Within ML-DFT (r2SCAN), SrSnF6 (R-3) (at 300 K) is found to have a lattice part of the thermal conductivity along c of 1.10 W/m-K. Within ML-DFT (r2SCAN), NaTaO3 (R3c, No. 161) (absolute temperature 300 K) is found to have a lattice part of the thermal conductivity along c of 5.4 W/m-K. Within ML-DFT (r2SCAN), Ge3SeS2 (P3m1) (at 300 K) is found to have a lattice part of the thermal conductivity along c of 0.90 W/m-K. orthorhombic PrScO3 (absolute temperature 300 K) was studied in ML-DFT (r2SCAN), where its lattice part of the thermal conductivity along c equals 5.5 W/m-K. Sm2Te3Pb3S3 (Pnma, No. 62) (absolute temperature 300 K) was studied in ML-DFT (r2SCAN), where its lattice part of the thermal conductivity along c equals 0.61 W/m-K. In(TeO4)F (P-1) (at 300 K) was studied in ML-DFT (r2SCAN), where its lattice part of the thermal conductivity along c equals 3.09 W/m-K. Within ML-DFT (r2SCAN), ZrW2O8 (Pmn21, No. 31) (absolute temperature 300 K) is found to have a lattice part of the thermal conductivity along c of 1.46 W/m-K. Cu3ZrO5 (P-1, No. 2) (absolute temperature 300 K) was studied in ML-r²SCAN+U, where its lattice part of the thermal conductivity along c equals 4.9 W/m-K. SrMgOTe (P63mc, No. 186) (absolute temperature 300 K) was studied in ML-DFT (r2SCAN), where its lattice part of the thermal conductivity along c equals 3.32 W/m-K. Within ML-DFT (r2SCAN), NaCa6GdF16 (P-6m2) (at 300 K) is found to have a lattice part of the thermal conductivity along c of 2.28 W/m-K. Within ML-r²SCAN+rVV10, LuI3 (C2/m, No. 12) (absolute temperature 300 K) is found to have a lattice part of the thermal conductivity along c of 0.55 W/m-K. Within ML-r²SCAN+U, Sr2CaFe3H12F6 (P-1, No. 2) (absolute temperature 300 K) is found to have a lattice part of the thermal conductivity along c of 1.70 W/m-K. La3MoI6 (R-3) (at 300 K) was studied in ML-r²SCAN+U, where its lattice part of the thermal conductivity along c equals 0.94 W/m-K. ordered AlAs0.5P0.5 (P-4m2, No. 115) (absolute temperature 300 K) was studied in ML-DFT (r2SCAN), where its lattice part of the thermal conductivity along c equals 61 W/m-K. Within ML-r²SCAN+rVV10, Ho(OH)2Ag (P21/m, No. 11) (absolute temperature 300 K) is found to have a lattice part of the thermal conductivity along c of 2.64 W/m-K. Within ML-r²SCAN+rVV10, GeO (Pnnm, No. 58) (absolute temperature 300 K) is found to have a lattice part of the thermal conductivity along c of 17.2 W/m-K. Ac2PtO4 (Cmce, No. 64) (absolute temperature 300 K) was studied in ML-DFT (r2SCAN), where its lattice part of the thermal conductivity along c equals 7.3 W/m-K. CaV3O8 (P21/m) (at 300 K) was studied in ML-r²SCAN+U, where its lattice part of the thermal conductivity along c equals 2.02 W/m-K. MnCs2F6 (P-1, No. 2) (absolute temperature 300 K) was studied in ML-r²SCAN+U, where its lattice part of the thermal conductivity along c equals 0.66 W/m-K. Within ML-DFT (r2SCAN), CdGeV2O8 (P-3, No. 147) (absolute temperature 300 K) is found to have a lattice part of the thermal conductivity along c of 2.20 W/m-K. Within ML-DFT (r2SCAN), Ba3Ti3Ga6Te4S9 (P-62m, No. 189) (absolute temperature 300 K) is found to have a lattice part of the thermal conductivity along c of 1.28 W/m-K. Within ML-DFT (r2SCAN), Al2GeO5 (Pnnm, No. 58) (absolute temperature 300 K) is found to have a lattice part of the thermal conductivity along c of 8.6 W/m-K. AgScSnS4 (Imma, No. 74) (absolute temperature 300 K) was studied in ML-DFT (r2SCAN), where its lattice part of the thermal conductivity along c equals 2.12 W/m-K. Sr3ErRhO6 (R-3c, No. 167) (absolute temperature 300 K) was studied in ML-DFT (r2SCAN), where its lattice part of the thermal conductivity along c equals 8.0 W/m-K.